Estimates, from a fitted model

For each compound: ML-estimated characteristic Debye temperature [kelvin]; ML-estimated bulk modulus [GPa]
tetragonal LaNi0.873Co0.097Sb2 (P4/nmm, tetragonal) 259 80
LaSi3Au 358 107
Ni5SiTa2 366 224
Lu0.09Er0.91VO4 420 139
BaInNi 178 34.7
Ho3Y5O12 441 146
CrSe1.013Te0.03 (Pnma) 235 68
PdCr2 399 176